Approximate values: calculated results with some random noise added.

Here the segregation energy (from the interior of Si0.5Ge0.5) for boron occupying Ge or Si lattice sites at the interface of Si0.5Ge0.5 on (001)-oriented silicon (0.84 × 10¹⁴ atoms per square centimeter) (remark: the alloy is an ordered stand-in) is given by approximate r²SCAN as -0.03 eV.
Going by approximate r²SCAN, the segregation energy (from the interior of Si0.25Ge0.75) for substitutional Sn on Ge or Si sites at the Ge/Si0.25Ge0.75(001) interface (1.59 × 10¹⁴ atoms per square centimeter) (remark: the alloy is an ordered stand-in) should be -0.1 eV.
The approximate r²SCAN segregation energy (from the interior of In0.5Ga0.5As) for Sc in place of Ga or In at the interface of In0.5Ga0.5As on InP(001) (0.72×10¹⁴ per cm²) is about -0.2 eV.
The table lists the approximate r²SCAN segregation energy (from the interior of Al0.5Ga0.5As) for interfacial As-site C in the Al0.5Ga0.5As/GaAs(001) heterostructure (0.78 × 10¹⁴ atoms per square centimeter) as -0.13 eV.
Within approximate r²SCAN, the segregation energy (from the interior of AlAs) for interfacial As-site Te in the AlAs/GaAs(001) heterostructure (0.78 × 10¹⁴ atoms per square centimeter) comes to -0.09 eV.
[approximate r²SCAN] The segregation energy (from the interior of Si0.25Ge0.75) for substitutional Mg on Ge or Si sites at the Ge/Si0.25Ge0.75(001) interface (1.59 × 10¹⁴ atoms per square centimeter) (remark: the alloy is an ordered stand-in) is about -0.23 eV.
Our approximate r²SCAN estimate of the segregation energy (from the interior of Al0.25Ga0.75N) for Bi in place of N at the interface of Al0.25Ga0.75N on GaN(0001) (0.95×10¹⁴ per cm²) is -0.34 eV.
Going by approximate r²SCAN, the segregation energy (from the interior of Si) for bismuth occupying Ge or Si lattice sites at the interface of Si0.75Ge0.25 on (110)-oriented silicon (0.6 × 10¹⁴ atoms per square centimeter) (remark: the alloy is an ordered stand-in) should be -0.04 eV.
Result for Be substituting for Ge or Si at the Si/Si0.75Ge0.25(001) interface (0.83 × 10¹⁴ atoms per square centimeter) (remark: the alloy is an ordered stand-in), approximate r²SCAN level, segregation energy (from the interior of Si): -0.2 eV.
Method: approximate HSE; property: segregation energy (from the interior of Si); structure: magnesium occupying Ge or Si lattice sites at the interface of germanium on (111)-oriented silicon (1.95 × 10¹⁴ atoms per square centimeter); value: -0.9 eV.
Within approximate r²SCAN, the segregation energy (from the interior of Si) for Al in place of Si at the interface of GaP on Si(001) (0.84×10¹⁴ per cm²) comes to about -0.9 eV.
The predicted segregation energy (from the interior of GaAs) for the Mg-for-Al or Mg-for-Ga substitution at the heterointerface of Al0.5Ga0.5As on (001)-oriented GaAs (0.78 × 10¹⁴ atoms per square centimeter), using approximate r²SCAN, is 0.04 eV.
Property: segregation energy (from the interior of In0.5Ga0.5P); system: Ge_Al, Ge_Ga or Ge_In at the In0.5Al0.5P/In0.5Ga0.5P(001) interface (1.55 × 10¹⁴ atoms per square centimeter); approximate HSE value: about -0.02 eV.
Q: What is the approximate r²SCAN segregation energy (from the interior of In0.5Ga0.5As) for Ge in place of Al, Ga or In at the interface of In0.5Al0.5As on In0.5Ga0.5As(001) (0.72×10¹⁴ per cm²)? A: 0.08 eV.
The entry for sulfur occupying Ge or Si lattice sites at the interface of Si0.5Ge0.5 on (111)-oriented silicon (1.95 × 10¹⁴ atoms per square centimeter) (remark: the alloy is an ordered stand-in) records the approximate r²SCAN segregation energy (from the interior of Si) as about 0.01 eV.
